Calculated results with some random noise added

| formula | system | functional | remark | binding energy of the -4 complex [eV] |
|---|---|---|---|---|
| monoclinic HfO2 | vacancy on the Hf sublattice as a nearest neighbour of Ti substituting for Hf | approximate HSE06 | Ti_Hf–v_Hf(-4) may not be converged; Ti_Hf–v_Hf can rearrange into a lower defect; v_Hf(-4) may not be converged | 0.63 |